Calculated results with some random noise added

m-HfO2, Ca on the Hf site next to Lu in place of one Hf atom by approximate HSE06 (remark: the host may rearrange around Ca_Hf–Lu_Hf(+1); the host may rearrange around Ca_Hf–Lu_Hf(0)) → ε(+1/0) − E_V -0.24 eV